Estimates, from a fitted model

# ML-estimated highest Γ-point phonon frequency [cm⁻¹]; ML-estimated thermal conductivity κ [W/(cm K)]; ML-estimated modulus of rigidity [GPa]; ML-estimated formation enthalpy [eV/atom]; ML-estimated average atomic volume [Å³ per atom]
EuAu$_6$: 150 0.62 27.8 -0.34 19.70
CeC$_6$: 1500 0.283 99 -0.13 10.66
I$_2$O$_7$: 910 0.056 23.7 -0.14 14.39
BeGeAs$_2$: 560 0.371 55 -0.21 19.59
CsTaSi$_3$O$_9$: 1200 0.0245 48.3 -3.05 15.11
Na$_{1.9}$Mn$_3$Ni$_{1.1}$O$_8$ (space group P4$_3$32, #212): 660 0.0349 45.8 -1.88 11.07
Cs$_2$ReO$_3$: 710 0.0133 17.3 -1.76 21.7
Au$_3$SeS$_3$Cl: 410 0.0073 11.1 -0.08 23.1